Q: What does ML-DD-RSH-CAM give for the Nb_Hf defect in Hf2N2S (space group P-3m1, #164) (remark: further charges may be stable)?
A: The (0/-) CTL above the VBM is 1.89 eV.

Task: estimate the ML model of a learned potential result for amorphous Al-Si-O-N (cation ratio Al:Si = 51:49, N/(N+O) = 0.19).
Answer: mass density ρ_m 2.70 g cm⁻³

Q: What does ML-r2SCAN with HSE06 band edges give for Au3Zn on H-terminated diamond(110) (remark: this method failed a lab check)?
A: The φ_Bn is 4.91 eV.

Q: What does ML-DFT (r2SCAN) give for the neutral v_W defect in Hf2WNi (space group P4/mmm, #123) (μ_W at the W-rich limit)?
A: The formation energy E_f is 1.86 eV.

Task: estimate the ML-DFT (r2SCAN) result for the (111) surface of ScRhIrIn (space group F-43m).
Answer: surface energy per unit area 1.98 J/m^2

Task: estimate the ML-DFT (r2SCAN) result for Tl2NiO4 (space group Ima2, #46).
Answer: bulk modulus B_0 129 GPa

Q: What does ML-RPBE give for the (11-1) Ni2Ti3Te7F surface (space group Cm, #8)?
A: The oxygen adsorption energy calculated with the RPBE functional is 0.02 eV.

Q: What does ML-DFT (r2SCAN) give for Pd5Ag6 (space group Immm)?
A: The predicted band gap is 0.00 eV.

Task: estimate the ML-r2SCAN+rVV10 result for LaAg2CrSe4 (space group I222, #23).
Answer: shear modulus 17.7 GPa

Q: What does ML-DFT (r2SCAN) give for the (20-21) surface of ScAuSi (space group P-62m)?
A: The surface energy per unit area is 1.43 J/m^2.

Q: What does ML-DFT (r2SCAN) give for Hf in Al at 900 K?
A: The free energy of grain boundary segregation is -0.32 eV.

Task: estimate the ML-DFT (r2SCAN) result for Ta3C2S2 (space group P-3m1, #164).
Answer: predicted band gap 0.00 eV

Q: What does ML-hybrid DFT (HSE06) give for Sc8NiTeAs4S5 (space group I4/mmm, #139)?
A: The predicted band gap is 0.00 eV.

Q: What does ML-DFT (r2SCAN) give for amorphous Co50B32Ti18 (remark: a learned potential made the glass)?
A: The material density is 7.06 g cm⁻³.

Q: What does ML-DFT (r2SCAN) give for amorphous Au74Al23La3 oxynitride with 20% N (remark: a learned potential made the glass)?
A: The energy of formation is -1.47 eV/atom.

Q: What does ML-DFT (r2SCAN) give for the (112) Li3Zn4NbS8 surface (space group P-4m2, #115)?
A: The surface energy per unit area is 0.47 J/m^2.